Machine-learning estimates, not calculations

{"compound": "carborundum", "space_group": "P6_3mc", "system": "Cr–vacancy pair moving on the C sublattice, 4H, q = +2", "method": "surrogate HSE06", "migration barrier [eV]": 5.82}
{"compound": "silicon(IV) oxide", "space_group": "P3_221", "system": "Mg diffusing interstitially, α-quartz, q = 0", "method": "surrogate r2SCAN", "migration barrier [eV]": 0.47}
{"compound": "germanium(IV) oxide", "space_group": "P4_2/mnm", "system": "N–vacancy pair moving on the O sublattice, rutile, q = -1", "method": "estimated HSE06", "migration barrier [eV]": 3.85}
{"compound": "hafnium(IV) silicate", "space_group": "I4_1/amd", "system": "Co diffusing interstitially, zircon-type, q = +2", "method": "ML-predicted r2SCAN", "migration barrier [eV]": 0.6}
{"compound": "Ga2O3", "space_group": "C2/m", "system": "Cr migration by the interstitial mechanism, β-phase, charge +2", "method": "ML-predicted r2SCAN", "migration barrier [eV]": 0.69}
{"compound": "zinc monoselenide", "system": "Hf–vacancy pair moving on the Zn sublattice, q = -2", "method": "ML-estimated r2SCAN", "migration barrier [eV]": 1.68}
{"compound": "ZnO", "space_group": "P63mc", "system": "Re migration by the interstitial mechanism, wurtzite, charge +1", "method": "surrogate HSE06", "migration barrier [eV]": 1.51}
{"compound": "BAs", "space_group": "F-43m", "system": "Ta migration by the interstitial mechanism, zinc-blende, charge -1", "method": "ML-r2SCAN", "migration barrier [eV]": 2.49}
{"compound": "aluminum(III) oxide", "space_group": "R-3c", "system": "Mn diffusing interstitially, corundum, q = +2", "method": "surrogate r2SCAN", "migration barrier [eV]": 3.51}
{"compound": "SiGe", "space_group": "F-43m", "system": "vanadium migration by the interstitial mechanism, ordered zinc-blende, charge +1", "method": "surrogate r2SCAN", "migration barrier [eV]": 0.99}
{"compound": "ordered In0.5Ga0.5As", "space_group": "P-4m2", "system": "Ru diffusing interstitially, ordered zinc-blende, q = +3", "method": "ML-estimated HSE06", "migration barrier [eV]": 1.13}
{"compound": "titanium(IV) oxide", "space_group": "P4_2/mnm", "system": "Fe diffusing interstitially, rutile, q = +3", "method": "ML-predicted r2SCAN", "migration barrier [eV]": 1.37}
{"compound": "gallium mononitride", "system": "K–vacancy pair moving on the Ga sublattice, q = -5", "method": "ML-estimated r2SCAN", "migration barrier [eV]": 2.39}
{"compound": "aluminium arsenide", "system": "W–vacancy pair moving on the Al sublattice, q = -2", "method": "ML-predicted r2SCAN", "migration barrier [eV]": 2.25}
{"compound": "Ir", "space_group": "Fm-3m", "system": "B migration by the interstitial mechanism, fcc", "method": "ML-predicted r2SCAN", "migration barrier [eV]": 1.27}
{"compound": "Ni", "space_group": "Fm-3m", "system": "Y migration by the vacancy mechanism, fcc, on Ni's site, paired with a vacancy of Ni", "method": "ML-estimated r2SCAN", "migration barrier [eV]": 1.54}